Estimates for ideal, clean interfaces

compound	theory	work of separation (WoS) [J/m2]
Im-3m Ir3Ge7(110) on P63/mcm Y5Si3(10-10)	ML-predicted r2SCAN+rVV10	3.03